Values estimated by a neural network (not calculations):

| Compound | Symmetry | Case | Functional | Remark | VBM depth below vacuum [eV] |
|---|---|---|---|---|---|
| CuInO2 | R-3m | (01-12) surface | ML-r²SCAN+rVV10 | - | 4.98 |
| CsSb (101) surface | P2_12_12_1, orthorhombic | - | ML-r²SCAN+rVV10 | - | 2.04 |
| LiPrGeO4 (100) surface | I-4, tetragonal | - | ML-r²SCAN | 4f levels left out | 6.83 |
| Sc2GaN3 (010) surface | Imm2, orthorhombic | - | ML-r²SCAN | - | 4.08 |
| K3Ca2RhO6 (100) surface | C2/m, monoclinic | - | ML-r²SCAN | - | 2.58 |
| NaAcTe2 (11-20) surface | P31m, trigonal | - | ML-r²SCAN | - | 4.87 |
| Mg2MoSe3 (001) surface | P1, triclinic | - | ML-r²SCAN+rVV10 | - | 4.72 |
| TlCaB5O10 | P21/c | (11-1) surface | ML-r²SCAN | - | 6.30 |
| Y3InO6 (100) surface | Pnnm, orthorhombic | - | ML-r²SCAN | - | 5.76 |
| Y3Al2TcN2O14 (01-12) surface | R-3, rhombohedral | - | ML-r²SCAN | - | 5.53 |
| Lu3Si6N11 | P4bm | (211) surface | ML-r²SCAN | - | 4.60 |
| AgZn2GaSe4 (102) surface | I-42m, tetragonal | - | ML-r²SCAN | - | 5.81 |
| RaB2O4 (11-20) surface | R-3, rhombohedral | - | ML-r²SCAN | - | 5.05 |
| LiGe3SiSe4Br3 | P3m1 | (11-20) surface | ML-r²SCAN | - | 5.60 |
| LiBiO2 | P41212 | (100) surface | ML-r²SCAN+rVV10 | - | 5.18 |
| Cs8Bi2Te2PbSe3 (100) surface | Immm, orthorhombic | - | ML-r²SCAN+rVV10 | - | 2.76 |
| SrAlSbO | P63mc | (11-22) surface | ML-r²SCAN | - | 4.12 |
| CrPSe4 (11-1) surface | C2/m, monoclinic | - | ML-r²SCAN+rVV10 | - | 5.55 |
| CsRb2MnO4 (001) surface | I-42m, tetragonal | - | ML-r²SCAN | - | 2.46 |
| AgI (10-10) surface | P6_3mc, hexagonal | - | ML-r²SCAN | - | 6.01 |
| K2Ca4SiAs2 (0001) surface | P-3m1, trigonal | - | ML-r²SCAN | - | 1.90 |
| Y2WO6 (221) surface | C2/c, monoclinic | - | ML-r²SCAN | - | 6.64 |
| La3Y3Ga2Te12 (20-1) surface | C2/c, monoclinic | - | ML-r²SCAN | - | 5.26 |
| Ca2Mg2Si3ZrO12 (100) surface | P4_1, tetragonal | - | ML-r²SCAN | - | 6.01 |
| ZnGa2SnAs4 (102) surface | I-42m, tetragonal | - | ML-r²SCAN+rVV10 | - | 5.11 |
| Ag2VO2(AsO4) | C2/m | (201) surface | ML-r²SCAN | - | 6.74 |
| ZnMnSe2 (112) surface | I-42d, tetragonal | - | ML-r²SCAN | - | 5.87 |
| Sn4PSe2Br (001) surface | C2, monoclinic | - | ML-r²SCAN+rVV10 | - | 4.52 |
| KLiAc2V2O8 (101) surface | P2_1/m, monoclinic | - | ML-r²SCAN | - | 2.16 |
| TlAl3Sb4 | Pmn21 | (210) surface | ML-r²SCAN | - | 4.92 |
| RbIrPbH6 (11-20) surface | P3m1, trigonal | - | ML-r²SCAN | - | 4.80 |
| InGaSe2S (010) surface | Cmc2_1, orthorhombic | - | ML-r²SCAN+rVV10 | - | 6.53 |